Output of a DFT surrogate for possibly hypothetical materials (not first-principles results):

Compound  Symmetry  Theory  Remark  Result
a-Ta$_{0.58}$Zr$_{0.29}$Te$_{0.13}$O$_x$  -  ML-r²SCAN+rVV10  a learned potential made the glass  density 6.80 g/cm^3
LaCu$_2$Al$_5$ intermetallic  Immm, #71  ML-r2SCAN meta-GGA  -  elastic shear modulus 66 GPa
CsCa$_2$GeO$_4$F  I4/mcm, #140  ML-r2SCAN meta-GGA  without LO-TO splitting  ω$_{max}$(Γ) 761 cm^-1
sodium magnesium scandium fluoride (NaMgScF$_6$)  P$\bar{3}$1c, #163  ML-r2SCAN meta-GGA  -  ΔE$_f$ -3.81 eV atom⁻¹